Neural-network predictions (not simulated directly)

Co(0001) on MgF2(100) (rutile structure) | ML-r²SCAN+rVV10 (remark: this method failed a lab check) | ideal work of separation: 0.39 J m⁻²
strontium(111) bonded to Mg-ended potassium magnesium fluoride (001) (cubic perovskite structure) | ML-r²SCAN+rVV10 (remark: this method failed a lab check) | ideal work of separation: 0.50 J m⁻²
titanium nitride (001) bonded to bismuth oxychloride (001) (matlockite structure) | ML-r²SCAN+rVV10 (remark: this method failed a lab check) | ideal work of separation: 0.47 J m⁻²
TiN(001) on Ti-ended Ti3SiC2(0001) (312 MAX structure) | ML-r²SCAN+rVV10 (remark: this method failed a lab check) | ideal work of separation: 2.89 J m⁻²
cobalt aluminide (110) bonded to Ta-ended tantalum nitride (101̄2) (tungsten carbide structure) | ML-r²SCAN+rVV10 (remark: this method failed a lab check) | ideal work of separation: 3.88 J m⁻²
tin(100) bonded to PtCoO₂(011̄2) (delafossite structure) | ML-r²SCAN+rVV10 (remark: this method failed a lab check) | ideal work of separation: 1.55 J m⁻²
platinum(001) bonded to dimolybdenum nitride (001) (anti-anatase structure) | ML-r²SCAN+rVV10 (remark: this method failed a lab check) | ideal work of separation: 4.17 J m⁻²
iridium(001) bonded to barium oxide (110) (rock salt structure) | ML-r²SCAN+rVV10 (remark: this method failed a lab check) | ideal work of separation: 1.81 J m⁻²
strontium(001) bonded to TiAl-ended Ti₃AlN(001) (antiperovskite structure) | ML-r²SCAN+rVV10 (remark: this method failed a lab check) | ideal work of separation: 1.26 J m⁻²
niobium(110) bonded to yttrium fluoride (010) (β-YF3 structure) | ML-r²SCAN+rVV10 (remark: this method failed a lab check) | ideal work of separation: 0.65 J m⁻²
magnesium(0001) bonded to disilicon dinitride oxide (010) (sinoite structure) | ML-r²SCAN+rVV10 (remark: this method failed a lab check) | ideal work of separation: 1.83 J m⁻²
CuPd(110) bonded to beryllium oxide (101̄0) (wurtzite structure) | ML-r²SCAN+rVV10 (remark: this method failed a lab check) | ideal work of separation: 0.88 J m⁻²